Surrogate-model predictions for real and hypothetical materials (not simulated directly)

We ran ML-r2SCAN+rVV10 with HSE06 band edges on P21/c SrNb2O6(010) on I-42d MgSiAs2(001) and found that its VBO (SrNb2O6 − MgSiAs2) is -3.38 eV.
We ran ML-r2SCAN+rVV10 with HSE06 band edges on a cubic ZnAl2O4(111)/orthorhombic Sn2S3(001) junction and found that its VBO (ZnAl2O4 − Sn2S3) is -1.97 eV.
When I41/amd ZrSiO4(100) on P3121 GeO2(01-11), fit 2 is calculated with ML-r2SCAN+rVV10 with HSE06 band edges, the VBO (ZrSiO4 − GeO2) is 0.17 eV.
We ran ML-r2SCAN+rVV10 with HSE06 band edges on a rhombohedral MoS2(0001)/rhombohedral Bi2Te2Se(0001) junction, lattice match 2 and found that its VBO (MoS2 − Bi2Te2Se) is -0.28 eV.